Rough figures, taken from calculations and perturbed at random

InP, Be_In-Hᵢ complex | approximate HSE | binding energy E_b (n-type limit, E_F = E_c, energy cost of separating the pair): 0.57 eV
low quartz (SiO₂), C_O-Mg_Si complex | approximate HSE (remark: C_O–Mg_Si(+1) may not be converged) | binding energy E_b (C_O²⁺ + Mg_Si⁻ -> (C_O–Mg_Si)⁺, energy cost of separating the pair): 7.38 eV
HfO2 in Pca21, Si on Hf's site next to Zr on Hf's site | approximate HSE | binding energy E_b (E_F = E_v + E_g/2, energy cost of separating the pair): -0.04 eV
Si, Au_Si-Fᵢ complex | approximate HSE | binding energy E_b (neutral defects, energy cost of separating the pair): 1.31 eV
beta-Ga₂O₃ in C2/m, Ge_Ga-Oᵢ complex | approximate HSE | binding energy E_b (E_F = E_v + E_g/2, energy cost of separating the pair): -0.07 eV
bixbyite In₂O₃ in Ia3̄, Ga_In-Zr_In complex | approximate HSE | binding energy E_b (n-type limit, E_F = E_c, energy cost of separating the pair): 0.08 eV
ZnGaInO₄ in P2/m, F_O-Hᵢ complex, an ordered alloy | approximate HSE | binding energy E_b (n-type limit, E_F = E_c, energy cost of separating the pair): -0.4 eV
sinoite (Si₂N₂O), Al_Si-Al_Si complex | approximate HSE | binding energy E_b (Al_Si⁰ + Al_Si⁰ -> (Al_Si–Al_Si)⁰, energy cost of separating the pair): 0.14 eV
monoclinic ZrO₂ in P2₁/c, Ge_Zr-Y_Zr complex | approximate HSE | binding energy E_b (Ge_Zr⁺ + Y_Zr⁻ -> (Ge_Zr–Y_Zr)⁰, energy cost of separating the pair): 0.42 eV
BN in F4̄3m, Be_B-Va_B complex | approximate HSE (remark: Be_B–v_B can rearrange into a lower defect) | binding energy E_b (Be_B⁻ + Va_B⁰ -> (Be_B–Va_B)⁻, energy cost of separating the pair): 0.13 eV
GaAs, Se_As-Hᵢ complex | approximate HSE | binding energy E_b (neutral defects, energy cost of separating the pair): 1.26 eV